compound & symmetry & case & method & isotopically pure lattice thermal conductivity [W/(m K)] \\
\hline
Ba2S5 & Cc & calculated at 300 K & ML-r2SCAN+rVV10 & 1.0 \\